A fitted model's guesses

formula	symmetry	case	method	result
Co<sub>2</sub>MnFe<sub>3</sub>(VO<sub>4</sub>)<sub>6</sub>	R3, rhombohedral	-	ML-r2SCAN+U	m<sub>e</sub>* in the ab plane 16.2 m_0
AmTiSbO<sub>6</sub>	P312, trigonal	-	ML-r2SCAN shifted to the HSE06 gap	optical absorption edge at 1 μm⁻¹ (direct transitions only) 3.08 eV
V<sub>2</sub>Sc<sub>2</sub>C<sub>3</sub>	C2/m, monoclinic	-	ML-r2SCAN meta-GGA	spontaneous magnetization 0.022 T
Sc<sub>3</sub>VN<sub>2</sub>	C2/m, monoclinic	-	ML-r2SCAN meta-GGA	spectral width of the hyperbolic regime 0.000 eV
Ca<sub>3</sub>MgNp<sub>2</sub>N<sub>6</sub>	C2/m, monoclinic	-	ML-r2SCAN shifted to the HSE06 gap	n(0) 2.68
Cs<sub>3</sub>Ba<sub>4</sub>TiO<sub>8</sub>	R3, rhombohedral	evaluated at temperature T = 300 K	ML-r2SCAN meta-GGA	four-phonon scattering as a percentage of all scattering of heat-carrying phonons 10.0
Ba<sub>2</sub>Ca<sub>9</sub>Te<sub>6</sub>Pd<sub>2</sub>RuO<sub>12</sub>	Pccm, orthorhombic	-	ML-r2SCAN meta-GGA	cohesive energy of the solid 4.95 eV/atom
VIn<sub>10</sub>	Pmc2<sub>1</sub>, orthorhombic	-	ML-r2SCAN meta-GGA	volume 24.8 Å³/atom
Mg5Sc5Al3Ir3	P-1	-	ML-r2SCAN meta-GGA	spectral width of the hyperbolic regime 0.000 eV
Fe5Pd6Pt	Immm	-	ML-r2SCAN meta-GGA	best-axis ρλ 10.7 ×10⁻¹⁶ Ω m²
ordered Cs<sub>0.5</sub>Li<sub>0.5</sub>YO<sub>2</sub>	Cmcm, orthorhombic	-	ML-r2SCAN meta-GGA	energy spacing of the two uppermost valence bands 0.001 eV
CaSn<sub>2</sub>O<sub>5</sub>	C2/c, monoclinic	-	ML-HSE06 hybrid DFT	predicted E<sub>g</sub>^SOC 3.65 eV